Ni₂Pd [Pnma], interchange of one Ni atom and one Pd atom, charge: 0; ML-DFT (r2SCAN); E_f (close antisite pair): 0.0 eV
In₂Nb₃S₆ [R32]; ML-PBEsol+SOC; ρ(300 K): 81 μΩ·cm
amorphous Ge12Sb13Te75; an ML model of a learned potential; density: 5.7 g/cc
Y [P63/mmc], dilute Al solute; ML-DFT (r2SCAN); heat of solution ΔH_sol from the pure element: -0.7 eV
Fm-3m LaTe(100) on Cmcm Sr3Sn2O7(100); ML-r2SCAN+rVV10 (remark: this method failed a lab check); work of separation (WoS): 0.8 J m-2
La₃Ni₂Ru₄ [P1̄]; ML-DFT (r2SCAN); unscreened plasma frequency: 2.7 eV
B₂InMoNb [Cmcm]; ML-r2SCAN+rVV10; E_form: -0.4 eV atom⁻¹
BeNO₂P [Cc], native oxygen interstitial (Oᵢ); ML-r2SCAN with HSE06 band edges (remark: further charges may be stable); trap level Et − Ev (0/+): 1.4 eV